Machine-learning estimates, not calculations

Calculations on O occupying one Si site next to interstitial Fe in 3C-SiC with surrogate HSE06 yield a binding energy (positive if they attract) (O_Si(+1) + Fe_i(+1) → O_Si–Fe_i(+2)) of 1.22 eV.
Calculations on the S_O-W_Hf pair in polar orthorhombic HfO2 with ML-HSE06 (remark: shallow levels aren't counted) yield a transition level above valence band (+4/+2) of 1.49 eV.
With surrogate HSE06, we obtain for substitutional Ta on the Zr site in the first coordination shell of the C_Zr substitutional defect in monoclinic ZrO2 (remark: shallow levels aren't counted) a thermodynamic +3/+2 level above the valence band of 0.31 eV.
Calculations on mobile interstitial Ru in the +4 charge state in Al2O3 (R-3c) (corundum) with surrogate r2SCAN yield a hopping barrier for long-range diffusion of 4.62 eV.
With ML-HSE06, we obtain for one Co atom in an interstitial position with a single Sb atom replacing Si as its nearest neighbour in diamond cubic Si (Fd-3m) a pair binding energy (Sb_Si(+1) + Co_i(+1) → Sb_Si–Co_i(+2)) of -0.46 eV.